# Estimates from a network trained on simulations for possibly hypothetical materials (not first-principles results)

Calculations on hexagonal Mn2Cu3Si2Bi5N4 (space group P6_3/mmc, hexagonal) with ML-r2SCAN+rVV10 yield an estimated band gap of 0.0 eV.